Estimates for ideal, clean interfaces

| crystal | functional | remark | work of separation [J/m²] |
|---|---|---|---|
| tetragonal NbIr (110)/orthorhombic Ir₂Si (001) junction | surrogate r2SCAN+rVV10 | - | 5.09 |
| Im-3m K(110) on P63/mmc Ho(10-11) | surrogate r2SCAN+rVV10 | - | 0.69 |
| Fe(110) on BaWO4(101) (scheelite structure) | surrogate r2SCAN+rVV10 | this method failed a lab check: a work of adhesion's change between two substrates | 0.62 |
| hexagonal Hf (0001)/orthorhombic Sr₂PdO₃ (001) junction | surrogate r2SCAN+rVV10 | this method failed a lab check: work of separation | 1.94 |
| P63/mmc BaNiO3(11-20) on P213 OsSi(100) | surrogate r2SCAN+rVV10 | - | 2.09 |
| cubic LaRh₂ (111)/trigonal Pr₂O₂S (0001) junction | surrogate r2SCAN+rVV10 | this method failed a lab check: work of separation | 1.26 |
| cubic Cu (100)/orthorhombic BaBr₂ (001) junction | surrogate r2SCAN+rVV10 | this method failed a lab check: work of separation | 0.61 |
| P63/mmc Nb4AlC3(0001) on Fddd TiGe2(111) | surrogate r2SCAN+rVV10 | - | 3.57 |